The numbers that follow are not calculations or measurements: all are machine-learned estimates of what the specified method would give. Some random noise has been added.

The ML-predicted hybrid DFT (HSE06) data give the Eb (isolated defects minus complex) for neutral pair from neutral constituents for the (Cr_i–Pt_Ge) defect complex in zincblende Si0.5Ge0.5 (ordered alloy structure) as 1.55 eV.
Within ML-predicted hybrid DFT (HSE06), the binding energy (positive if they attract) (between neutral defects) for Mg_Si-Cr_i in diamond cubic Si (Fd-3m) comes to about 2.2 eV.
The binding energy of the complex (positive means attraction) for neutral pair from neutral constituents for the S–Li complex (S_i–Li_i) in zinc-blende Si0.5Ge0.5 (F-43m, alloy in an ordered configuration), according to ML-predicted hybrid DFT (HSE06), is about 1.26 eV.
Within the ML-predicted hybrid DFT (HSE06) approximation, the vacancy-dopant cluster binding energy (amount by which the neutral cluster lies below all its isolated neutral parts) for a complex of one vacancy and one P and three As on adjoining lattice sites in diamond-cubic Ge (Fd-3m) takes the value 6.1 eV.
Next is tungsten(110) on α-cristobalite-structured silica(101) with 4.9 magnesium atoms per square nanometre between them (remark: not checked against measurements), where ML-predicted DFT (r2SCAN) puts the relaxed film-substrate work of separation at about 0.1 J/m^2.
Checked the ML-predicted hybrid DFT (HSE06) Eb (isolated defects minus complex) for neutral defects for the complex formed by an interstitial Cr atom and Se replacing C (Cr_{i}–Se_{C}) in zinc-blende silicon carbide and got about 0.5 eV.
With exchange and correlation described by ML-predicted DFT (r2SCAN), the work of separation after relaxation for a film of aluminum(001) on magnesium oxide (001) with fluorine at 1/2 monolayer coverage at the interface (remark: not checked against measurements) is about 0.46 J/m^2.
Question: For the Nb-Sb pair (Nb_i–Sb_F) in fluorite CaF2, what is the binding energy (positive if they attract) (between neutral defects) in ML-predicted hybrid DFT (HSE06)? Answer: 4.70 eV.
When a single hydrogen interstitial at the buried interface of PdGa-covered silicon(110) (remark: an idealized interface) is treated with ML-predicted DFT (r2SCAN), the dopant segregation energy is about -0.71 eV.
For the Mg-Al pair (Mg_Ge–Alᵢ) in Ge, we find the ML-predicted hybrid DFT (HSE06) binding energy (neutral defects, positive means attraction) to be 1.9 eV.
In the case of N on O's site next to interstitial Co in wurtzite BeO (P63mc), the complex binding energy (positive = bound) for neutral defects from ML-predicted hybrid DFT (HSE06) is about 6.8 eV.
In the case of substitutional Cu next to substitutional As in diamond (carbon), the binding energy (positive if they attract) (between neutral defects) from ML-predicted hybrid DFT (HSE06) is 2.8 eV.
Going by ML-predicted hybrid DFT (HSE06), the binding energy of the complex (neutral pair from neutral constituents, positive means attraction) for a defect pair of a missing S atom and Hf incorporated on the Zn sublattice in zinc-blende ZnS (F4̄3m) should be about 1.7 eV.
For a film of palladium(001) on BaO-terminated barium titanate (001) with a sheet density of 1.1e15 titanium atoms per cm² at the interface (remark: not checked against measurements), the interfacial work of separation (both surfaces relaxed, impurity retained by the one that binds it more strongly) expected from ML-predicted DFT (r2SCAN) is about 1.5 J/m^2.
The relaxed work of separation (impurity left on the energetically preferred surface) for osmium(0001) bonded to niobium pentoxide (111) with 7.9 atoms of boron per square nanometre in between (remark: not checked against measurements), according to ML-predicted DFT (r2SCAN), is about 1.7 J/m^2.
With the ML-predicted r²SCAN+rVV10 functional, the work of separation after relaxation for a film of bismuth(0001) on W-terminated ditungsten boride (001) with nitrogen at an areal density of 6.5 nm^-2 at the interface (remark: this method has passed no lab check, and failed one on pairs that react) works out to about 1.0 J/m^2.
The pair binding energy (positive if bound) for neutral pair from neutral constituents for interstitial Fe adjacent to a missing Ge atom in α-quartz GeO2, according to ML-predicted hybrid DFT (HSE06), is about 9.88 eV.
